At the ML-DFT (r2SCAN) level, FeGe5 (space group Cmmm) (remark: without LO-TO splitting) shows a highest zone-center phonon of 276 cm-1.